# Values estimated by a neural network for known or invented materials (not calculations)

With ML-r2SCAN meta-GGA, we obtain for the barium aluminum oxide Ba29Al2O32 (space group C2/m, no. 12) a bulk modulus B of 69 GPa.
With ML-r²SCAN+rVV10, we obtain for glassy C67Si33 (2.462 g/cc) (remark: a learned potential made the glass) a formation energy relative to the pure elements of 0.50 eV atom⁻¹.
With ML-r²SCAN+rVV10, we obtain for Li2InGeSe4 (space group P1, no. 1) an elastic shear modulus of 12.0 GPa.
Calculations on C9H9F3N4O4 (space group P-1) with ML-r²SCAN+rVV10 yield a heat of formation of -0.53 eV atom⁻¹.
With ML-r²SCAN+rVV10, we obtain for a two-layer ZrNF slab (remark: this method failed a lab check) a work of separation of 0.353 J/m2.
With ML-r2SCAN meta-GGA, we obtain for CsCa(CO3)F (space group P-62m) (at 300 K) a lattice thermal conductivity without isotope scattering of 1.52 W m⁻¹ K⁻¹.
Calculations on the titanium antimonide Ti4Sb5 (space group I41/a, no. 88) with ML-DFT (PBEsol) yield an electrical resistivity at 300 K of 60 μΩ cm.
With ML-r2SCAN meta-GGA, we obtain for a neutral O-site vacancy (V(O)) in Ti6ON5 (space group C2/m, no. 12) (O-rich regime) a ΔEf of 4.84 eV.
With ML-r2SCAN meta-GGA, we obtain for the strontium platinum nitride Sr2PtN2 (space group I4/mmm, no. 139) an elastic shear modulus of 42.8 GPa.
With ML-r²SCAN+rVV10 with HSE06 band edges, we obtain for an orthorhombic GeS (100)/orthorhombic Sb2Se3 (100) heterostructure a valence band step from the substrate to the film of 0.47 eV.
Calculations on a (20-21) slab of niobium carbide (NbC) (space group P63/mmc, no. 194) with ML-DFT (PBEsol) yield a work function φ of 3.83 eV.
Calculations on interstitial Cd (Cd(i)) in mercury cadmium sulfide HgCd7S8 (space group F-43m, no. 216) (in the growth regime where the defect forms most readily) with ML-r²SCAN+rVV10 with HSE06 band edges (remark: further charges may be stable) yield a formation energy ΔEf with the Fermi level at the center of the bandgap of 1.25 eV.
Calculations on Na2HgGeTe4 (space group I-42m, no. 121) with ML-r2SCAN meta-GGA yield an elastic shear modulus of 8.1 GPa.
With ML-r2SCAN meta-GGA, we obtain for the (110) surface of ZrSn3O8 (space group P-421m) a valence band maximum below the vacuum level of 7.65 eV.
Calculations on MgSi3 on amorphous Al2O3 with ML-r2SCAN meta-GGA (remark: a learned potential made the glass) yield a work of separation W_sep without relaxation of 1.92 J/m2.
Calculations on the yttrium copper germanide Y3CuGe2 (space group Pnma, no. 62) with ML-r2SCAN meta-GGA yield an electrical resistivity at 300 K of 118 μΩ cm.